Machine-learning estimates, not calculations

Formula & Method & Remark & Interfacial work of separation [J m⁻²] \\
\hline
Hf3Si2(111) (P4/mbm) with a Zr(10-11) (P63/mmc) overlayer & ML-r2SCAN+rVV10 & - & 3.97 \\
R-3m B6As(10-11) on F-43m InP(110) & ML-r2SCAN+rVV10 & - & 2.16 \\
R-3m RbHoS2(0001) on P-3m1 TiS2(0001) & ML-r2SCAN+rVV10 & - & 0.38 \\
Im-3m W(111) on P42/mnm RuO2(100) & ML-r2SCAN+rVV10 & - & 4.4 \\
Pbcn V2C(010) on P63/mmc BN(0001) & ML-r2SCAN+rVV10 & this method failed a lab check: work of separation & 1.06 \\
GaN(110) (F-43m) with a SnS(100) (Pnma) overlayer & ML-r2SCAN+rVV10 & - & 0.95 \\
AgScSe2(10-14) (P-3m1) with an YSi2(101) (I41/amd) overlayer & ML-r2SCAN+rVV10 & this method failed a lab check: work of separation & 1.53 \\
AgAlTe2(110) (I-42d) with a Ni2Si(100) (Pnma) overlayer & ML-r2SCAN+rVV10 & this method failed a lab check: work of separation & 1.66 \\
YB12(111) (Fm-3m) with a Ti2AlC(0001) (P63/mmc) overlayer & ML-r2SCAN+rVV10 & - & 8.41 \\
SiSe2(010) (Ibam) with a NbRuSb(100) (F-43m) overlayer & ML-r2SCAN+rVV10 & - & 1.6 \\
SrAgP(0001) (P63/mmc) with a Cu3Ge(100) (Pmmn) overlayer & ML-r2SCAN+rVV10 & this method failed a lab check: work of separation & 1.06 \\
Cu2SiS3(010) (Cc) with a GeTe(110) (Fm-3m) overlayer & ML-r2SCAN+rVV10 & - & 0.38 \\
Pd(111) on ThO2(110) (fluorite structure) & ML-r2SCAN+rVV10 & this method failed a lab check: a work of adhesion's change between two substrates & 1.38 \\
SnS(100) (Pnma) with a FeSn(0001) (P6/mmm) overlayer & ML-r2SCAN+rVV10 & this method failed a lab check: work of separation & 0.87 \\
Ca(110) (Fm-3m) with a SrSn(001) (Cmcm) overlayer & ML-r2SCAN+rVV10 & - & 1.12 \\
Pm-3m NbRh3(100) on I4/mcm Zr2Ni(211) & ML-r2SCAN+rVV10 & - & 5.05 \\